Estimates for ideal, clean interfaces

Task: estimate the ML-predicted r²SCAN+rVV10 result for tetragonal V3B2(100) on tetragonal RuO2(101).
Answer: W_sep 4.67 J/m²

Task: estimate the ML-predicted r²SCAN+rVV10 result for Pm-3m Ni3Si(100) on Fm-3m Pd(111).
Answer: W_sep 4.73 J/m²